According to ML-DFT-r2SCAN, MnPdP (#62) has an average speed of sound of 2.5 km s⁻¹.

According to ML-r²SCAN+rVV10, Al₄GeS₄ (#9) has an estimated minimum vertical band gap in the presence of SOC of 2.4 eV.

According to ML-DFT-r2SCAN, PuSn2As (I-4m2) has an imaginary dielectric function ε_2 (interband only) at 5 eV of 8.4.

According to ML-r²SCAN+rVV10, Cs3Tl2F9 (P3m1) (at 300 K) has a thermal diffusivity of the lattice of 0.33 mm²/s.